Approximate values: calculated results with some random noise added.

Entry for the vacancy-vacancy pair (v<sub>Ge</sub>–v<sub>Ge</sub>) in Ge: approximate HSE06 charge-state transition level (-3/-4) under the CBM = -0.15 eV.
Applied to the aluminum-sodium pair (Al<sub>Si</sub>–Na<sub>i</sub>) in alpha-quartz SiO<sub>2</sub>, approximate HSE06 gives the charge-state transition level (+1/0) under the CBM as 7.16 eV.
In approximate HSE06, the charge-state transition level (+2/+1) under the CBM associated with the arsenic-calcium pair (As<sub>N</sub>–Ca<sub>Ga</sub>) in GaN (gallium nitride) (remark: As_N–Ca_Ga can rearrange into a lower defect) is about 2.49 eV.
Estimated charge-state transition level (-1/-2) under the CBM for the tin-vacancy pair (Sn<sub>Si</sub>–v<sub>Si</sub>) in alpha-quartz SiO<sub>2</sub> (P3<sub>2</sub>21, #154) (remark: Sn_Si–v_Si(-1) can rearrange into a lower defect; Sn_Si–v_Si(-2) can rearrange into a lower defect; Sn_Si–v_Si(-2) may not be converged; Sn_Si–v_Si can rearrange into a lower defect) (approximate HSE06): 2.42 eV.
With the approximate HSE06 functional, the charge-state transition level (+4/+3) under the CBM for C on O's site next to Hf on Zr's site in monoclinic ZrO2 (P21/c) works out to about 2.73 eV.
Entry for the tungsten-vacancy pair (W<sub>Hf</sub>–v<sub>Hf</sub>) in ordered Hf<sub>0.5</sub>Zr<sub>0.5</sub>O<sub>2</sub> (Pc, #7, atomically ordered alloy) (remark: W_Hf–v_Hf(-5) may not be converged; some electrons of W_Hf–v_Hf(-7) may be the host's own; W_Hf–v_Hf(-7) may not be converged; W_Hf–v_Hf can rearrange into a lower defect; a level of W_Hf–v_Hf may be missing): approximate HSE06 charge-state transition level (-5/-7) under the CBM = about 0.43 eV.
System: C on O's site next to Si on Hf's site in monoclinic HfO2 (P21/c); functional: approximate HSE06; charge-state transition level (+3/+2) under the CBM: 3.31 eV.
As for the fluorine-hydrogen pair (F<sub>O</sub>–H<sub>i</sub>) in zircon (ZrSiO<sub>4</sub>), the charge-state transition level (+2/0) under the CBM with approximate HSE06 comes out at 1.8 eV.
The approximate HSE06 prediction for the charge-state transition level (-3/-4) under the CBM of the calcium-vacancy pair (Ca<sub>Ga</sub>–v<sub>Ga</sub>) in GaN (gallium nitride) (remark: Ca_Ga–v_Ga(-4) may not be converged; Ca_Ga–v_Ga can rearrange into a lower defect) is about 0.68 eV.
Density functional theory with approximate HSE06 puts the charge-state transition level (0/-1) under the CBM for the carbon-silicon pair (C<sub>B</sub>–Si<sub>B</sub>) in h-BN (P6<sub>3</sub>/mmc, #194) at 0.8 eV.
For a vacancy of O next to a vacancy of Zn in wurtzite ZnO (P63mc) (remark: at or just beyond a band edge in HSE06), approximate PBE0 gives the charge-state transition level (0/-2) under the CBM as about 0.59 eV.
Here the charge-state transition level (+1/0) under the CBM for the tin-tin pair (Sn<sub>Ga</sub>–Sn<sub>Ga</sub>) in GaN (gallium nitride) (remark: at or just beyond a band edge in HSE06) is given by approximate HSE06 as about 0.13 eV.
Q: What is the approximate HSE06 charge-state transition level (0/-1) under the CBM for the oxygen-oxygen pair (O<sub>N</sub>–O<sub>N</sub>) in sinoite (Si<sub>2</sub>N<sub>2</sub>O) (remark: the host may rearrange around O_N–O_N(0); the host may rearrange around O_N–O_N(-1))? A: 1.16 eV.
